Estimates, from a fitted model

Columns: ML-estimated ionization energy [eV]; ML-estimated Debye temperature [K]; ML-estimated band gap [electron volts]
Al2S0.18Se2.82 (Cc): 6.5, 270, 3.2
Zn₂MgP₂: 5.3, 390, 1.6
GaMg₃SbAs₂: 4.9, 270, 1.0
Co3P3Pb2Se4S9: 5.8, 220, 1.6
RbSnCl3: 6.5, 160, 3.4
FeCrSi₃AsP₂: 5.4, 570, 0.50
CdSe0.98O0.02: 6.6, 180, 1.7
Li2BiCl5: 7.9, 200, 3.3
FeSe₆IF₆: 6.8, 170, 2.0
KSnCl3: 6.7, 170, 3.5
Ga₁.₈Zn₀.₂S₂: 6.6, 270, 2.8
Cs3Na9Sb3As: 2.1, 180, 0.78